## KTl2Cl3 (Immm)
ML-HSE results
estimated band gap Eg: 3.8 eV

## C6H12P6O2N8Cl6 (P-1, no. 2)
ML-HSE results
estimated band gap Eg: 5.6 eV